Machine-learning estimates for known or invented materials (not first-principles results)

ML-r2SCAN shifted to the HSE06 gap gives NiAs2Se4 (space group C2/m) a long-wavelength limit of the optical refractive index n∞ of 4.22.
ML-r2SCAN+rVV10 predicts that Ti2Sn2CSeSO8 (space group P3m1) has an E-modulus of 64 GPa.
ML-r2SCAN gives MgSi4(PO4)6 (space group R-3) a stiffness coefficient c33 of 206 GPa.
ML-HSE06 gives Sr2MgSiO6 (space group P-1) an index of refraction (n) of 1.71.
ML-HSE06 predicts that Li on Zn's site in CdZnSe2 (space group P-4m2) (remark: further charges may be stable) has an Ec − ε(0/-) of 1.79 eV.
ML-r2SCAN predicts that Ca2CuH6 (space group Cmce) has a ZPE of 137 meV/atom.
ML-r2SCAN+rVV10 gives IO2F3 (space group P21/c) a predicted band gap volume deformation potential of 0.75 eV.
ML-r2SCAN gives the magnesium palladium gold antimonide Mg2Pd4AuSb (space group R-3m) an ε″(633 nm) of 10.4.